Estimated by a model fitted to DFT

cubic CdO(100)/orthorhombic Rb2S5(001) interface by ML-estimated r2SCAN+rVV10 -> work of separation 0.4 J m⁻²
Pnma LaGaO3(100) on P21/c LaTaO4(001) by ML-estimated r2SCAN+rVV10 -> work of separation 1.7 J m⁻²
tetragonal NbP(103)/orthorhombic IrGe(001) interface by ML-estimated r2SCAN+rVV10 -> work of separation 2.2 J m⁻²
interface between In(101) and SiC(110) (zinc blende structure) by ML-estimated r2SCAN+rVV10 (remark: this method failed its lab check) -> work of separation 1.9 J m⁻²
rhombohedral PtCoO2(0001)/cubic SmRh(111) interface by ML-estimated r2SCAN+rVV10 -> work of separation 5.1 J m⁻²
cubic Nb3Al2C(110)/cubic Mo3Ga(110) interface by ML-estimated r2SCAN+rVV10 -> work of separation 5.1 J m⁻²
P6/mmm LaGa2(0001) on Fm-3m Ca(111) by ML-estimated r2SCAN+rVV10 -> work of separation 1.9 J m⁻²
tetragonal Ti5Se4(100)/cubic C(110) interface by ML-estimated r2SCAN+rVV10 (remark: this method failed a lab check: work of separation) -> work of separation 2.9 J m⁻²